Rough figures, taken from calculations and perturbed at random

monoclinic HfO2 (P21/c), Ca on the Hf site next to W in place of one Hf atom | approximate HSE06 | pair binding energy at total charge -2: 0.2 eV